Surrogate-model predictions

crystal  symmetry  system  theory  remark  result
α-quartz SiO2  P3221  Be interstitial directly beside a vacant O site  ML-HSE06  shallow levels aren't counted  transition level above valence band (-1/-2) 7.65 eV
2H-AlN  -  substitutional N on the Al sublattice paired with Zr on the Al site  surrogate HSE06  shallow levels aren't counted  energy of the +3/+2 transition above the valence band top 0.45 eV
4H-SiC  -  single Mn interstitial in the first coordination shell of the Ti-on-C substitution  ML-estimated HSE06  shallow levels aren't counted  0/-1 level, VBM-referenced 2.84 eV
ferroelectric orthorhombic HfO2  -  nearest-neighbour configuration of one Se atom in place of a host O atom and Sc substituting for Hf  surrogate HSE06  shallow levels aren't counted  transition level above valence band (-1/-3) 5.94 eV
2H-WS2  -  one Y atom in place of a host W atom paired with the C-on-S substitution at nearest-neighbour distance  ML-estimated HSE06  shallow levels aren't counted  thermodynamic charge transition level (0/-1) from the valence band 0.47 eV
HfZrO4  Pc  Se on O's site next to Sr on Hf's site, an ordered alloy  ML-estimated HSE06  shallow levels aren't counted  position of the +2/0 level above the VBM 1.73 eV
sapphire (Al2O3)  -  B at a site normally held by Al next to an extra H atom between lattice sites  surrogate HSE06  shallow levels aren't counted  thermodynamic +1/-1 level above the valence band 5.24 eV
CaF2  Fm-3m  complex of a Lu_Ca substitution and a Ca vacancy  ML-estimated HSE06  shallow levels aren't counted  ε(+1/0) referenced to the valence band edge 1.33 eV
wurtzite ZnO  -  interstitial Co next to interstitial H  surrogate HSE06  shallow levels aren't counted  +2/0 charge-state transition energy above the VBM 2.53 eV
orthorhombic Si2N2O  -  copper in place of one silicon atom next to substitutional selenium on the oxygen sublattice  estimated HSE06  shallow levels aren't counted  position of the -1/-2 level above the VBM 3.57 eV
m-ZrO2  -  nearest-neighbour pair of the S-on-O substitution and substitutional La on the Zr site  ML-HSE06  shallow levels aren't counted  E(-1/-2) − E_VBM 5.2 eV
bixbyite Y2O3  -  vacant oxygen site beside a cadmium atom occupying an yttrium site  ML-predicted HSE06  shallow levels aren't counted  0/-1 level, VBM-referenced 4.14 eV